# Neural-network predictions for known or invented materials

- GaAsSb (6.25% Sb)/SiGe (87.5% Ge), (001) orientation, at the in-plane lattice constant of Al<sub>0.375</sub>Ga<sub>0.625</sub>As: ML-HSE06 + spin-orbit coupling (remark: this method failed a lab check) hole barrier from the first layer into the second -0.36 eV
- In<sub>0.4375</sub>Ga<sub>0.5625</sub>As<sub>0.6875</sub>P<sub>0.3125</sub>/Al<sub>0.25</sub>Ga<sub>0.75</sub>As<sub>0.9375</sub>P<sub>0.0625</sub>, (110) orientation, at the in-plane lattice constant of Ge: ML-HSE06 + spin-orbit coupling (remark: this method failed a lab check) hole barrier from the first layer into the second 0.19 eV
- AlSb/In<sub>0.375</sub>Ga<sub>0.625</sub>As<sub>0.3125</sub>Sb<sub>0.6875</sub>, (001) orientation, at the in-plane lattice constant of InP: ML-HSE06 + spin-orbit coupling (remark: this method failed a lab check) hole barrier from the first layer into the second -0.31 eV
- CdSe/GaSb, (001) orientation, at the in-plane lattice constant of InAs: ML-HSE06 + spin-orbit coupling (remark: this method failed a lab check) hole barrier from the first layer into the second -1.44 eV